trigonal Ba6Sr2Mg3Bi3Pd7 [P312] by ML-r2SCAN+rVV10 → R(633 nm) 45 %